Wherever a method is named below, the value is a machine-learned estimate of what it would give, not a calculation or measurement. Some random noise has been added.

If estimated r2SCAN is used for Pb on Ge(001) with As at a site normally held by Ge at the interface (remark: an idealized interface), the resulting segregation energy (dopant energy at the best interface site minus that inside the semiconductor) is -1.41 eV.
The estimated r2SCAN prediction for the segregation energy (final minus initial energy as the dopant leaves the semiconductor interior for the best interface site) of the N_Si substitutional defect placed at the HfN (rock salt)-on-Si(111) interface (remark: an idealized interface) is -1.6 eV.
Turning to the VIr/SiGe(001) interface with In on a host lattice site (remark: an idealized interface), the estimated r2SCAN bulk-to-interface segregation energy amounts to about -0.14 eV.
[estimated r2SCAN] The interfacial dopant segregation energy for the Mn interstitial at the plane of contact between SrSi and SiGe(110) (remark: an idealized interface) is -1.29 eV.
